Estimates, from a fitted model

Columns: ML-estimated Poisson coefficient; ML-estimated enthalpy of formation [eV per atom]; ML-estimated thermal conductivity λ [W/(m K)]; ML-estimated coefficient of thermal expansion [10⁻⁶/K]; ML-estimated polycrystalline shear modulus [gigapascals]
Nb₀.₈Ta₀.₂C₀.₈₇ (niobium tantalum carbide) 0.23 -0.72 28.4 6.8 180
Cr-Rh compound Cr₃Rh 0.27 -0.04 9.3 10.5 90
Ca₂LiGaGe₂ (calcium lithium gallium germanide) 0.18 -0.58 2.00 16.7 39
Tm-W compound TmW 0.31 0.10 21.1 8.0 47
Ca8Y2I12O5 0.27 -2.42 0.92 23.1 13
La₂SrAl₂O₇ (lanthanum strontium aluminum oxide) [I4/mmm] 0.25 -3.62 3.90 10.0 100
F₂ 0.27 -0.22 2.33 44.1 3.5
TiC₀.₁₁N₀.₈₉ [Fm3̄m] 0.22 -1.70 49.3 9.1 200
La₀.₉₇Nd₀.₀₃N₀.₉₄ (lanthanum neodymium nitride) 0.27 -1.58 3.51 10.1 61
Hf₃Si₀.₃₈Sn₀.₆₂C₂ 0.22 -0.95 27.0 7.8 120
La2AuRh9 0.33 -0.36 16.1 9.5 70
Eu₂Zr₂Se₇ (europium zirconium selenide) [Fd3̄m] 0.28 -1.73 0.96 9.9 27
InNbCu2 0.33 -0.08 31.6 12.9 53
Nb₃Zr₂NO₄ [Fm3̄m] 0.28 -2.43 12.3 7.1 120
PbCuBr (lead copper bromide) 0.33 -0.40 2.24 22.8 11
CrRb₂As₂Se₉ 0.27 -0.52 0.70 23.7 9
SmInGaN₃ (samarium indium gallium nitride) 0.30 -0.80 5.0 7.0 70
Ti3Si0.9Ge0.1C2 0.20 -0.90 36.5 9.0 140
Na₁.₉₉Li₀.₀₁O₂ (sodium lithium oxide) 0.25 -1.34 3.02 30.2 28
Cr-Ru-Rh compound CrRu₁.₂₈Rh₆.₇₂ 0.26 -0.06 55 9.0 140
Ag-Rh compound Ag₀.₉₆Rh₀.₀₄ 0.36 0.03 218 18.5 32
Co0.9Ni0.1 0.30 -0.02 92 11.8 80
DyAs3O9 0.28 -2.00 3.75 7.3 39
Ti-Al compound Ti₀.₉Al₀.₁ 0.30 -0.12 8.0 10.0 51